1. NbSe2/monolayer WSi2N4 contact: ML-r²SCAN+rVV10 ideal work of separation (unrelaxed) 0.31 J m-2
2. YLiS2(1 0 -2) slab in P21/c: ML-r²SCAN ionization potential (IP) 5.63 eV
3. NiCrBO4 in Pnma: ML-r²SCAN+U bulk elastic modulus 207 GPa
4. TlInC3O9 in C2/m: ML-r²SCAN+U hole mass 3.9 m_e
5. SrHfO3/LaScO3 heterojunction (substrate: Y0.5Bi0.5ScO3(001)): an ML model of a dielectric-dependent hybrid+SOC (remark: this method failed a lab check) conduction band offset ΔE_c (positive if lower in the first layer) 0.37 eV
6. TiS2/monolayer MoTe2 contact: ML-r²SCAN+rVV10 ideal work of separation (unrelaxed) 0.32 J m-2
7. Li24Zr6O19(O2)5 in Cm, migration of the Li interstitial, ion charge: 2, path: the easiest: ML-HSE06 on a learned potential's paths migration barrier 0.70 eV
8. amorphous Zr62Na24Al14 oxide: ML-r²SCAN+rVV10 (remark: a learned potential made the glass) mass density (ρ) 4.61 g/cm3
9. Al3Ag2Pd3Ru3Pt6 in P4/mmm: ML-r²SCAN, quasi-harmonic to first order mean linear thermal expansion coefficient at 300 K from r2SCAN 10.3 ppm/K
10. Ag7H2Pb5Br12(5 1 -2) slab in Cm: ML-r²SCAN+rVV10 ionization potential (IP) 5.66 eV
11. Ba2CaCuIn2F14 in C2/c: ML-r²SCAN and HSE06 static relative permittivity 9.4
12. La2GeB in P21/m: ML-r²SCAN bulk elastic modulus 56 GPa
13. Nb3Fe2Si in Fd-3m: ML-r²SCAN plasma energy 1.74 eV
14. BaLu2O4 in Fd-3m: ML-GW (G0W0 from r²SCAN) estimated energy band gap 5.01 eV
15. ThSiSe4(1 0 0) slab in P21/c: ML-GGA-PBEsol surface energy σ 0.23 J m-2
16. KLa5Ti5O18 in R3: ML-GGA-PBEsol high-frequency relative permittivity 6.20
17. Pnma SrTa2O6(101) on F-43m TiNiSn(110), fit 2: ML-r²SCAN+rVV10 with HSE06 band edges valence band offset ΔE_v (positive if lower in the substrate) -3.84 eV
18. Tb2PtGe3 in P6/mmm: ML-r²SCAN (remark: 4f levels left out) estimated energy band gap 0.00 eV
19. Ba5Si2As6 in P212121, interstitial As: ML-HSE (remark: further charges may be stable) ε(−/0) − E_v 0.65 eV
20. SmRh(110)/NbBO4(110) interface: ML-r²SCAN+rVV10 with HSE06 band edges (remark: this method failed a lab check; 4f levels left out) barrier height Φ_Bn 0.46 eV
21. Ir(001) on YTaO4(−111) (M′-fergusonite structure): ML-r²SCAN+rVV10 (remark: this method failed a lab check) interfacial cleavage energy 1.44 J m-2
22. Al2Hf3C4 in Fm-3m: ML-r²SCAN (remark: without LO-TO splitting) highest-frequency Γ mode without LO–TO splitting 729 cm-1
23. Ge/In0.3125Al0.6875As0.1875P0.8125 heterojunction (substrate: Si0.5Ge0.5(001)): ML-HSE06+SOC (remark: this method failed a lab check) valence band offset ΔE_v (positive if lower in the second layer) 1.33 eV
24. CaLaTl2(0 1 0) slab in P212121: ML-r²SCAN vacuum work function 3.16 eV